Neural-network predictions for real and hypothetical materials (not first-principles results).

According to ML-r²SCAN and HSE06, MgMo5O8 (P21/c) has a summed IR intensity ΣI_IR of 12194 km/mol. At the ML-r²SCAN and HSE06 level, CuNiP2O7 (P-1) shows a summed IR intensity ΣI_IR of 8318 km/mol. At the ML-r²SCAN level, La2WO5(O2) (Pnma) shows a summed IR intensity ΣI_IR of 9528 km/mol. According to ML-r²SCAN, ZnGeF4 (P2_1/c) has a summed IR intensity ΣI_IR of 1763 km/mol. At the ML-r²SCAN level, Ra3GaO4F (I4/mcm) shows a summed IR intensity ΣI_IR of 4851 km/mol. According to ML-r²SCAN and HSE06, Ni3O2F2 (P2_1/c) has a summed IR intensity ΣI_IR of 2237 km/mol. According to ML-r²SCAN, Cs3OsO4 (cesium osmium oxide) (I4/mmm) has a summed IR intensity ΣI_IR of 3719 km/mol. At the ML-r²SCAN+U and HSE06 level, CuFeSc4S8 (copper iron scandium sulfide) (F-43m) shows a summed IR intensity ΣI_IR of 8486 km/mol.